Neural-network predictions for real and hypothetical materials (not first-principles results)

Mn2CrTaO6 (P2_1/c, No. 14)
functional: ML-r2SCAN+U
energy difference from the first conduction band to the next with the same spin: 0.07 eV

CaNiAuAs2 (I-4m2)
functional: ML-DFT (r2SCAN)
resistivity–mean free path product along the best axis: 17.7 ×10⁻¹⁶ Ω m²

Pd4TiTe (Cmcm, No. 63)
functional: ML-DFT (r2SCAN)
interband imaginary permittivity ε″ at 2 eV: 25.6

Cu3Sn3Bi2PdPt3 (C2/m, No. 12)
functional: ML-DFT (r2SCAN)
average interband ε₂ between 800 and 2500 nm: 50.3

MgAg9In2 (P4/mmm, No. 123)
functional: ML-DFT (r2SCAN)
width of the hyperbolic frequency range: 0.000 eV

Ba3Tb4V4Zn4O23 (Cmcm, No. 63)
functional: ML-r2SCAN shifted to the HSE06 gap
photon energy hν at the 10 per micron onset of direct absorption: 5.30 eV

MgPd15Bi4 (P4/mmm)
functional: ML-DFT (r2SCAN)
−ε1/ε2 at 633 nm: 0.13

ZnNi2Cu (P3)
functional: ML-DFT (r2SCAN)
minimum unscreened plasma energy over polarizations: 4.50 eV